{"formula": "MgRh2Se4", "sg": "Fd-3m", "xc": "ML-r²SCAN", "static εr": 13.3}
{"formula": "Ti2MnIn2CuTe2O16", "sg": "C2/c", "xc": "ML-r²SCAN", "static εr": 20.8}
{"formula": "Cd2PaNpO8", "sg": "Cmmm", "xc": "ML-r2SCAN0", "static εr": 16.2}
{"formula": "Ca2BiAlO6", "sg": "P21/c", "xc": "ML-r²SCAN", "static εr": 17.8}
{"formula": "MgCoB4S4O4", "sg": "Cm", "xc": "ML-r2SCAN+U and HSE06", "static εr": 6.7}
{"formula": "Rb5LaCd2BrCl11", "sg": "R-3", "xc": "ML-r2SCAN and r2SCAN+rVV10", "static εr": 7.1}
{"formula": "Ca2FeAsO6", "sg": "P21/m", "xc": "ML-r2SCAN+U and HSE06", "static εr": 26.3}
{"formula": "Ba3Ta2O8", "sg": "R-3m", "xc": "ML-r²SCAN", "static εr": 17.2}
{"formula": "PuSeF", "sg": "P21/m", "xc": "ML-r²SCAN", "static εr": 17.7}
{"formula": "SnCuSeF", "sg": "P4/nmm", "xc": "ML-r²SCAN", "static εr": 98}
{"formula": "CuNiO2", "sg": "Pmna", "xc": "ML-r2SCAN+U and HSE06", "static εr": 10.4}
{"formula": "Ba4LiAuO6", "sg": "Cmcm", "xc": "ML-r²SCAN", "static εr": 17.0}
{"formula": "tin sesquioxide (Sn2O3)", "sg": "P21/c", "xc": "ML-r²SCAN", "static εr": 12.2}
{"formula": "BaB2O4", "sg": "Pccn", "xc": "ML-r2SCAN0", "static εr": 7.1}
{"formula": "Ba5B4SeO14", "sg": "P4/mnc", "xc": "ML-r²SCAN", "static εr": 13.3}
{"formula": "FrW(SO4)2", "sg": "C2/m", "xc": "ML-r2SCAN+U, with HSE06's ε∞", "static εr": 6.7}
{"formula": "VFeSb", "sg": "Pca21", "xc": "ML-r2SCAN and r2SCAN+rVV10", "static εr": 40.4}
{"formula": "LuMgScHfO6", "sg": "P21", "xc": "ML-r2SCAN and r2SCAN+rVV10", "static εr": 18.2}
{"formula": "Y6IrO12", "sg": "R-3", "xc": "ML-PBEsol+U", "static εr": 20.6}
{"formula": "Ho4TaAg2SbO12", "sg": "P21/c", "xc": "ML-r²SCAN", "static εr": 22.2}
{"formula": "Zr3SnO8", "sg": "I-42m", "xc": "ML-HSE", "static εr": 50.9}
{"formula": "CsTbCoS3", "sg": "Cmcm", "xc": "ML-r2SCAN+rVV10 and HSE06", "static εr": 10.4}
{"formula": "Sr3Y3HoO9", "sg": "P-1", "xc": "ML-HSE", "static εr": 17.9}
{"formula": "BiMg2AlTe2", "sg": "P3m1", "xc": "ML-r2SCANh", "static εr": 9.5}
{"formula": "Mg4N2S", "sg": "Cmcm", "xc": "ML-r²SCAN", "static εr": 17.4}
{"formula": "K2Rb4Mn9S12", "sg": "P3121", "xc": "ML-r2SCAN and HSE06", "static εr": 8.0}
{"formula": "Rb2PtTeO5", "sg": "P21/m", "xc": "ML-r2SCANh", "static εr": 8.7}
{"formula": "KCdGeP2", "sg": "P-1", "xc": "ML-r2SCAN and r2SCAN+rVV10", "static εr": 12.2}
{"formula": "Ba2Al2Te5", "sg": "Pc", "xc": "ML-r²SCAN", "static εr": 13.5}
{"formula": "CeMg2RhF11", "sg": "R-3", "xc": "ML-r2SCAN and HSE06", "static εr": 6.39}
{"formula": "ZrNb4O8", "sg": "P-6m2", "xc": "ML-r²SCAN", "static εr": 17.3}
{"formula": "Cs3O(PO2)", "sg": "I4cm", "xc": "ML-r²SCAN", "static εr": 9.6}